Estimated by a model fitted to DFT

## monoclinic HfO2 (P21/c), F at an interstitial site paired with P occupying one Hf site at nearest-neighbour distance
ML-HSE06 results
remark: shallow levels aren't counted
transition level for +2/+1 relative to the VBM: 0.29 eV

## θ-Al2O3 (C2/m), C_i-N_i complex
estimated HSE06 results
reaction energy gain for C_i(0) + N_i(-1) → C_i–N_i(-1): 1.45 eV

## 4H-SiC, Si substituting for C paired with W in place of one C atom
ML-estimated HSE06 results
neutral binding energy: 0.08 eV